- tetragonal uranium oxytribromide (space group P4₂/mnm, No. 136): ML-r2SCAN+rVV10 shifted to the HSE06 gap ideal solar cell efficiency η (thickness L = 0.5 μm, direct absorption) 3 %
- Au2MgP2S6 (space group C2/c): ML-r2SCAN shifted to the HSE06 gap ideal solar cell efficiency η (thickness L = 0.5 μm, direct absorption) 4 %
- hexagonal Hf₂N₂Se (space group P6₃/mmc, No. 194): ML-r2SCAN shifted to the HSE06 gap ideal solar cell efficiency η (thickness L = 0.5 μm, direct absorption) 1 %
- monoclinic Co₃Fe₃(AsO₄)₄ (space group P2₁/c, No. 14): ML-r2SCAN+U shifted to the HSE06 gap ideal solar cell efficiency η (thickness L = 0.5 μm, direct absorption) 2 %
- C6H4WN6O4 (space group C2/m): ML-r2SCAN+rVV10 shifted to the HSE06 gap ideal solar cell efficiency η (thickness L = 0.5 μm, direct absorption) 2 %
- Na7La8LuTi7O31 (space group P4/nmm): ML-r2SCAN shifted to the HSE06 gap ideal solar cell efficiency η (thickness L = 0.5 μm, direct absorption) 0 %
- tetragonal Hf₂Ni₂GaSb (space group I4̄2d, No. 122): ML-r2SCAN shifted to the HSE06 gap ideal solar cell efficiency η (thickness L = 0.5 μm, direct absorption) 16 %
- tetragonal Cu₅ScO₄ (space group P4̄, No. 81): ML-r2SCAN shifted to the HSE06 gap ideal solar cell efficiency η (thickness L = 0.5 μm, direct absorption) 15 %
- Fr3BrF2 (space group Immm): ML-r2SCAN+rVV10 shifted to the HSE06 gap ideal solar cell efficiency η (thickness L = 0.5 μm, direct absorption) 0 %
- monoclinic Rb₃TlPu₂Se₆ (space group C2/m, No. 12): ML-r2SCAN+rVV10 shifted to the HSE06 gap ideal solar cell efficiency η (thickness L = 0.5 μm, direct absorption) 19 %
- Li2SrCeS4 (space group P2/m): ML-r2SCAN shifted to the HSE06 gap ideal solar cell efficiency η (thickness L = 0.5 μm, direct absorption) 14 %
- orthorhombic MgV₂Br₅ (space group Cmcm, No. 63): ML-r2SCAN+U shifted to the HSE06 gap ideal solar cell efficiency η (thickness L = 0.5 μm, direct absorption) 4 %
- orthorhombic TlMn₂SbO₈ (space group Cmmm, No. 65): ML-r2SCAN shifted to the HSE06 gap ideal solar cell efficiency η (thickness L = 0.5 μm, direct absorption) 11 %
- orthorhombic HgCdPCl (space group Pmma, No. 51): ML-r2SCAN shifted to the HSE06 gap + spin-orbit coupling ideal solar cell efficiency η (thickness L = 0.5 μm, direct absorption) 12 %
- orthorhombic CaB₂Te₄ (space group Cccm, No. 66): ML-r2SCAN shifted to the HSE06 gap ideal solar cell efficiency η (thickness L = 0.5 μm, direct absorption) 12 %
- monoclinic Te₃BiAs (space group P2₁/c, No. 14): ML-r2SCAN+rVV10 shifted to the HSE06 gap ideal solar cell efficiency η (thickness L = 0.5 μm, direct absorption) 22 %
- monoclinic Na₂MgHf₂Se₆ (space group C2/m, No. 12): ML-r2SCAN+rVV10 shifted to the HSE06 gap ideal solar cell efficiency η (thickness L = 0.5 μm, direct absorption) 6 %
- Sr2Co3F10 (space group C2/m): ML-r2SCAN+U shifted to the HSE06 gap ideal solar cell efficiency η (thickness L = 0.5 μm, direct absorption) 0 %
- cubic Fr₂SiBr₆ (space group Fm3̄m, No. 225): ML-r2SCAN+rVV10 shifted to the HSE06 gap ideal solar cell efficiency η (thickness L = 0.5 μm, direct absorption) 2 %
- monoclinic CsRb₅I₆ (space group C2/m, No. 12): ML-r2SCAN+rVV10 shifted to the HSE06 gap ideal solar cell efficiency η (thickness L = 0.5 μm, direct absorption) 0 %
- cubic titanium pyroarsenate (space group Pa3̄, No. 205): ML-r2SCAN shifted to the HSE06 gap ideal solar cell efficiency η (thickness L = 0.5 μm, direct absorption) 0 %
- RbCr(NH3)6(BrO4)2Br2 (space group R-3): ML-r2SCAN+U+rVV10 shifted to the HSE06 gap ideal solar cell efficiency η (thickness L = 0.5 μm, direct absorption) 0 %
- Li3Y3HfS8 (space group R-3m): ML-r2SCAN shifted to the HSE06 gap ideal solar cell efficiency η (thickness L = 0.5 μm, direct absorption) 3 %
- orthorhombic Mn(OH)F (space group P2₁2₁2₁, No. 19): ML-r2SCAN+U shifted to the HSE06 gap ideal solar cell efficiency η (thickness L = 0.5 μm, direct absorption) 0 %